# Output of a DFT surrogate for possibly hypothetical materials (not calculations)

Formula & Space group & Case & Method & Remark & Result \\
\hline
Sc3VZn3Sb & Fmm2 & - & ML-r²SCAN & - & optical absorption per unit volume of a small spherical particle in water between 700 and 1350 nm 5.5 μm²/μm³ \\
Ba2YBiO6 & R3 & - & ML-r2SCAN shifted to the HSE06 gap & - & maximum theoretical PV efficiency for a 0.5-micrometer-thick absorber (direct absorption only) 0 % \\
Cu₈Ga₄Ge₃Tb₂Zr₃ & #157 & - & ML-r²SCAN & 4f moments left out & abs((N_↑ − N_↓)/(N_↑ + N_↓)) at EF 3 % \\
AgBiMo₂O₈ & #119 & - & ML-r2SCAN shifted to the HSE06 gap & - & long-wavelength Δn 0.12 \\
AsAu₃Pt₄Sc₆Si₃ & #1 & - & ML-r²SCAN & - & stiffness matrix element C13 97 GPa \\
YFeSeO6 & P-31c & at 300 K & ML-r2SCAN+U & - & phonon thermal diffusivity 3.6 mm²/s \\
Au₃CuGa₈Ge₁₆Ir₁₂ & #115 & - & ML-r²SCAN & - & optical reflectivity R at 550 nm 46 % \\
Ag₃Cu₃P₂S₈ & #1 & La substituting for Ag (LaAg), growth conditions most conducive to defect formation & ML-r2SCAN with HSE06 band edges & further charges may be stable & formation energy at the VBM for charge state +2 0.6 eV \\
Hg2InSbS4 & Pmn21 & - & ML-r2SCAN+rVV10 & - & stiffness matrix element C44 10 GPa \\
BrInLuO₁₃P₃Se & #12 & for T = 300 K & ML-r²SCAN & - & percent of lattice heat conduction due to interband phonon tunneling 18 \\
BaCaO₆PdTi & #216 & - & ML-r²SCAN & - & estimated Eg^dir 1.1 eV \\
Y6Zn19FeCu9Ni3 & P-4m2 & - & ML-r²SCAN & - & ε2^inter(1 eV) 44 \\
CaNi₂O₁₂PdTc₄ & #71 & - & ML-r2SCAN+U & - & crystallographic density Dx 6.4 g cm⁻³ \\
S15H15F3O & P21 & - & ML-HSE & - & estimated Eg^dir 3.8 eV \\
C5H4N4O & P21/c & - & ML-r2SCAN+rVV10 shifted to the HSE06 gap & - & optical anisotropy Δn (589 nm) 0.6 \\
Li₄NiO₆Te & #2 & - & ML-r2SCAN+U & - & estimated fundamental gap including spin–orbit effects 3.4 eV \\
BiPt₂Sn & #59 & - & ML-r²SCAN & - & ε2^inter(5 eV) 7.5 \\
F₅YZn & #15 & - & ML-r2SCAN+U & - & highest zone-centre LO frequency 610 1/cm \\
DyHfIr6 & P4/mmm & - & ML-r²SCAN & - & R at the reflectance dip 43 % \\
Sc3NiIr2Ga2Al & Amm2 & - & ML-r²SCAN & - & DOS at EF 0.6 per eV per atom \\
ZrTiFeRh & I4mm & - & ML-r²SCAN & - & CIELAB lightness 78 \\
interface between Co(0001) and IrSi(011) & - & - & ML-r2SCAN+rVV10 & - & interface spacing 1.8 Å \\
Ru₂SnY & #194 & - & ML-r²SCAN & - & phonon free energy Fph(298 K) -33 meV atom⁻¹ \\
Ca₆Ga₃Pd₈Sn₃ & #139 & - & ML-r²SCAN & - & largest intraband plasma frequency 4.6 eV \\